{"compound": "Fm-3m HfO2(111) on R-3m Ge4As2Te7(0001)", "method": "ML-r2SCAN+rVV10 with HSE06 band edges", "valence offset (film less substrate) [eV]": -3.2}
{"compound": "RbBr (100) [Fm-3m]/Mg2NF (101) [I4_1/amd] junction", "method": "ML-r2SCAN+rVV10 with HSE06 band edges", "valence offset (film less substrate) [eV]": -2.5}
{"compound": "BeSe (110) [F-43m]/InGaN2 (100) [Pmc2_1] [wurtzite (11-20)] junction, coincidence cell 3", "method": "ML-r2SCAN+rVV10 with HSE06 band edges", "valence offset (film less substrate) [eV]": 0.3}
{"compound": "As2Te3 (001) [C2/m]/Ag3PSe4 (010) [Pmn2_1] junction", "method": "ML-r2SCAN+rVV10 with HSE06 band edges", "valence offset (film less substrate) [eV]": 0.6}
{"compound": "GaPO4 (0001) [P3_121]/Si (111) [Fd-3m] junction, coincidence cell 2", "method": "ML-r2SCAN+rVV10 with HSE06 band edges", "valence offset (film less substrate) [eV]": -4.1}
{"compound": "Fm-3m CaSe(100) on Ia-3 Y2O3(110)", "method": "ML-r2SCAN+rVV10 with HSE06 band edges", "valence offset (film less substrate) [eV]": 2.2}
{"compound": "P4mm PbTiO3(210) on Amm2 BaTiO3(010), fit 3", "method": "ML-r2SCAN+rVV10 with HSE06 band edges", "valence offset (film less substrate) [eV]": 1.2}
{"compound": "MgCl2 (0001) [P-3m1]/GeO2 (100) [P4_2/mnm] junction", "method": "ML-r2SCAN+rVV10 with HSE06 band edges", "valence offset (film less substrate) [eV]": 0.8}